## amorphous Ge9Sb8Se83
ML-HSE06 results
remark: a learned potential made the glass
estimated electronic band gap ignoring tail states: 2.0 eV

## Ima2 Ba$_2$In$_2$O$_5$(100) on R-3m RbSmO$_2$(10-14)
ML-r²SCAN+rVV10 results
remark: this method failed a lab check
work of separation per unit area: 1.4 J/m2

## orthorhombic RbMn$_4$(PO$_4$)$_3$ [Pnnm]
ML-HSE06 results
estimated E$_g$: 4.6 eV

## Zr3Hg5Te4SeS6 [I-4m2]
ML-r²SCAN and r²SCAN+rVV10 results
high-frequency relative permittivity: 10

## triclinic K$_2$MnTl$_2$CoF$_8$ [P1]
ML-r²SCAN+U+rVV10 results
electron effective mass: 1.5 m0

## orthorhombic CaZnIn$_4$Si$_2$Sb$_8$ [Pmm2]
ML-r²SCANh results
ε$_s$: 16

## orthorhombic rubidium zinc tin phosphide (Rb$_2$Zn$_3$SnP$_4$) [C222]
ML-r2SCAN results
electron effective mass: 0.24 m0

## Ti [P63/mmc], dilute Zr solute
ML-r2SCAN results
heat of solution with respect to the pure elemental solute: 0.3 eV

## Dy6WO12 [R-3], neutral W vacancy, W-rich
ML-r²SCAN+rVV10 results
formation enthalpy: 16.0 eV

## bilayer AlGeTe
ML-r²SCAN+rVV10 results
remark: this method failed a lab check
separation energy per unit area: 0.24 J/m2

## SrMgSn [P63/mmc]
ML-r2SCAN results
average linear thermal expansion coefficient at 300 K: 16 10⁻⁶/K

## triclinic barium strontium molybdenum oxide (Ba$_3$SrMo$_4$O$_{16}$) [P1]
ML-HSE06 results
enthalpy of formation: -2.6 eV atom⁻¹

## a-Hf$_{0.56}$Si$_{0.44}$O$_{0.898}$N$_{0.735}$
ML-r²SCAN+rVV10 results
remark: a learned potential made the glass
elastic modulus: 150 GPa

## Cu2AgAu [Cm], (010) surface
ML-RPBE results
adsorption energy of atomic hydrogen at the GGA-RPBE level: 0.1 eV

## hexagonal strontium scandium sulfide (Sr$_3$ScS$_5$) [P6$_3$/mcm]
ML-r²SCAN+rVV10 results
estimated E$_g$: 0.0 eV

## Rh, hafnium dissolved at low concentration
ML-r2SCAN results
heat of solution with respect to the pure elemental solute: -2.6 eV